- Mg3P4 in Fdd2, (100) slab, from the bulk band edges: ML-r²SCAN+rVV10 ionisation energy 5.00 eV
- GaMn2PrN in P4/m: ML-r2SCAN meta-GGA plasma energy ħω_p 2.06 eV
- Os2KRb3O8 in Pmn2_1: ML-r2SCAN meta-GGA mh 25.6 m0
- Zn2PCl in I-42d: ML-r2SCAN meta-GGA estimated band gap 2.40 eV
- HgKCl3 in Pnma: ML-r2SCAN meta-GGA B0 17.6 GPa
- C7H14O6 in C2: ML-HSE06 hybrid DFT estimated band gap 6.82 eV
- Al4In7GaAs12 in Pbam: ML-r2SCAN meta-GGA ΔEf -0.42 eV atom⁻¹
- Y11Ir4Zn9 in Cmmm: ML-r2SCAN meta-GGA estimated band gap 0.00 eV